Approximate values from a learned model for possibly hypothetical materials (not first-principles results)

Within ML-r2SCAN meta-GGA, Ti6C4P [Cmcm, #63] is found to have a predicted electronic band gap of 0.0 eV.
Within ML-HSE06 hybrid DFT, CoLi6S4 (11-20) [P63mc, #186] (from the bulk band edges) is found to have an ionization energy of 5.3 eV.